Estimates, from a fitted model

For each compound: ML-estimated static permittivity; ML-estimated bulk modulus B [GPa]; ML-estimated formation energy [eV/atom]; ML-estimated Debye temperature θ_D [K]
K2Y2Ti3O10: 80, 128, -3.3, 540
GaH3: 6.3, 8.8, 0.17, 260
SrLaBiO4: 37.8, 70, -2.7, 300
Ba2.4Sr0.6O4: 20.4, 72, -2.7, 270
SnC: 12.7, 139, 0.49, 460
Rb2CoO2: 8.1, 33.6, -1.4, 200
Dy2O2(TeO4): 13.5, 153, -2.9, 410
Ca9GaSb7: 18.6, 41.2, -1.1, 240